Predictions of a model fitted to DFT for materials that may not exist.

## AgAu4LaSb2 (No. 166)
ML-r²SCAN results
interband ε2 at 0.75 eV: 46.3

## InLa6Sc13 (No. 166)
ML-r²SCAN results
interband ε2 at 1.5 eV: 28.7